Surrogate-model predictions

monoclinic HfO2 in P21/c, F on O's site next to Si on O's site / surrogate HSE06 / complex binding energy for F(O)[+] + Si(O)[2+] ⇌ (F(O)-Si(O))[3+] (energy released on pairing) -0.07 eV
4H-carborundum, pair made of interstitial K and interstitial vanadium / ML-predicted HSE06 (remark: shallow levels aren't counted) / triple donor level (2+/3+) above E_v 0.88 eV
theta-aluminum(III) oxide, (Ta(Al)–Vac(Al)) defect complex / ML-estimated HSE06 (remark: shallow levels aren't counted) / double donor level (+/2+) above E_v 0.23 eV